{"formula": "amorphous Al39Ta32Si29 oxide", "xc": "ML-r²SCAN+rVV10", "remark": "a learned potential made the glass", "E_form [eV atom⁻¹]": -3.04}
{"formula": "amorphous Si62P23K15 oxide", "xc": "ML-r²SCAN+rVV10", "remark": "a learned potential made the glass", "E_form [eV atom⁻¹]": -2.75}